Estimated by a model fitted to DFT

[estimated r2SCAN+rVV10] ScAl3(100) [Pm-3m]/Rh2S3(010) [Pbcn] junction (remark: this method failed a lab check: work of separation): work of separation = 2.6 J/m²
[estimated r2SCAN+rVV10] AlGaN2(010) [Pmc2_1] [wurtzite (10-10)]/GdNbO4(110) [C2/c] junction: work of separation = 1.5 J/m²